Estimated by a model fitted to DFT

- Pt(001) on top of GeO2(110) (rutile type): ML-estimated r2SCAN+rVV10 (remark: this method failed a lab check: a work of adhesion's change between two substrates) work of separation (WoS) 1.13 J/m²
- film of LaSeF(0001) on NdPO4(001): ML-estimated r2SCAN+rVV10 work of interfacial separation 0.94 J/m²